Estimated by a model fitted to DFT

{"formula": "γ′-Cu3Al (100)/cubic Mo3Ga (110) stack", "xc": "estimated r²SCAN+rVV10", "work of separation [J/m²]": 4.3}
{"formula": "F-43m ZnS(110) on R-3 TiNb3O6(10-11)", "xc": "estimated r²SCAN+rVV10", "work of separation [J/m²]": 0.9}
{"formula": "Fm-3m Al(111) on R-3m Ba3Nb2O8(01-12)", "xc": "estimated r²SCAN+rVV10", "remark": "this method failed a lab check: work of separation", "work of separation [J/m²]": 0.7}
{"formula": "Be (0001) on VB (101)", "xc": "estimated r²SCAN+rVV10", "remark": "this method has passed no lab check, and failed one on pairs that react", "work of separation [J/m²]": 3.6}
{"formula": "cubic MgAu (111)/fluorite CaF2 (111) stack", "xc": "estimated r²SCAN+rVV10", "remark": "this method failed a lab check: work of separation", "work of separation [J/m²]": 0.6}
{"formula": "P63/mmc VP(10-10) on F-43m CdTe(110)", "xc": "estimated r²SCAN+rVV10", "remark": "this method failed a lab check: work of separation", "work of separation [J/m²]": 0.5}
{"formula": "fcc Cu (100)/tetragonal NbP (103) stack", "xc": "estimated r²SCAN+rVV10", "work of separation [J/m²]": 2.9}
{"formula": "B2 YAg (110)/tetragonal CaHI (001) stack", "xc": "estimated r²SCAN+rVV10", "remark": "this method failed a lab check: work of separation", "work of separation [J/m²]": 0.3}
{"formula": "P6/mmm ThNi2(10-10) on Pmmn CrSBr(001)", "xc": "estimated r²SCAN+rVV10", "remark": "this method failed a lab check: work of separation", "work of separation [J/m²]": 0.7}
{"formula": "rhombohedral Ti8C5 (01-12)/cubic La (100) stack", "xc": "estimated r²SCAN+rVV10", "work of separation [J/m²]": 2}
{"formula": "cubic DyH2 (110)/cubic HfN (100) stack", "xc": "estimated r²SCAN+rVV10", "work of separation [J/m²]": 1.6}
{"formula": "rhombohedral SnSb2Te4 (0001)/rhombohedral Fe2O3 (0001) stack", "xc": "estimated r²SCAN+rVV10", "work of separation [J/m²]": 0.5}